Machine-learning estimates, not calculations

With ML-estimated r2SCAN+rVV10, we obtain for a Cu(111)/YNi2(110) stack an interfacial work of separation of 3.4 J/m^2. With ML-estimated r2SCAN+rVV10, we obtain for Fm-3m Ni(111) on Fd-3m LaPt2(111) an interfacial work of separation of 3.3 J/m^2. With ML-estimated r2SCAN+rVV10, we obtain for Cmcm NiB(010) on P63/m LaBr3(11-20) (remark: this method failed a lab check: work of separation) an interfacial work of separation of 0.3 J/m^2. With ML-estimated r2SCAN+rVV10, we obtain for an YB6(110)/Ca3WO6(10-1) stack (remark: this method failed a lab check: work of separation) an interfacial work of separation of 2 J/m^2. Calculations on a CuGaO2(01-12)/BaBiO3(010) stack with ML-estimated r2SCAN+rVV10 yield an interfacial work of separation of 1.1 J/m^2. Calculations on a BaNb7O9(001)/NbFeSb(100) stack with ML-estimated r2SCAN+rVV10 (remark: this method failed a lab check: work of separation) yield an interfacial work of separation of 1.7 J/m^2. With ML-estimated r2SCAN+rVV10, we obtain for Pnnm Pd2B(101) on P63/mmc Hf2S(10-10) an interfacial work of separation of 2.8 J/m^2. Calculations on a TiC(100)/FeSi(100) stack with ML-estimated r2SCAN+rVV10 (remark: this method failed a lab check: work of separation) yield an interfacial work of separation of 3.9 J/m^2. Calculations on Cmcm CaAg(001) on Fd-3m PrPt2(110) with ML-estimated r2SCAN+rVV10 yield an interfacial work of separation of 2.3 J/m^2. With ML-estimated r2SCAN+rVV10, we obtain for Pbcn FeAl3Si2(001) on P63cm YInO3(10-10) (remark: this method failed a lab check: work of separation) an interfacial work of separation of 3 J/m^2. Calculations on an InSb(111)A/BaAgP(0001) stack with ML-estimated r2SCAN+rVV10 yield an interfacial work of separation of 0.9 J/m^2. Calculations on a TiAl3(112)/Ac(100) stack with ML-estimated r2SCAN+rVV10 yield an interfacial work of separation of 1.9 J/m^2.